Machine-learning estimates, not calculations

crystal  symmetry  case  theory  result
α-Al2O3  -  copper substituting for aluminum paired with a copper interstitial  ML-estimated HSE06  binding energy (positive if they attract) (Cu_Al(-1) + Cu_i(+1) → Cu_Al–Cu_i(0)) 1.71 eV
zinc-blende GaAs  F-43m  Cr_i interstitial beside oxygen in place of one arsenic atom  ML-HSE06  binding energy at E_F = mid-gap 0.59 eV
monoclinic HfO2  P21/c  vacancy of O next to interstitial Cu  ML-predicted HSE06  binding energy of the pair in charge state -3 1.47 eV
HfZrO4  Pc  W substituting for Hf immediately neighbouring P occupying one Hf site, an ordered alloy  ML-estimated HSE06  binding energy (positive if they attract) (between neutral defects) 0.33 eV
zinc-blende GaP  -  Cd_Ga-Mn_i complex  ML-HSE06  stabilization energy of the pair in Cd_Ga(-1) + Mn_i(0) → Cd_Ga–Mn_i(-1) 0.21 eV
α-quartz SiO2  P3221  As on Si's site next to interstitial Cu  estimated HSE06  fixed-charge binding energy (q = -2) 0.26 eV
crystalline InGaZnO4, with Ga and Zn ordered in rows  -  complex of a germanium atom occupying a zinc site and substitutional tantalum on the indium sublattice  estimated HSE06  complex binding energy with E_F at the conduction band's bottom -0.86 eV
w-AlN  -  nearest-neighbour pair of a vacancy left by a missing Al atom and a single N interstitial  ML-HSE06  energy lowering upon pairing, v_Al(-1) + N_i(+1) → v_Al–N_i(0) 4.18 eV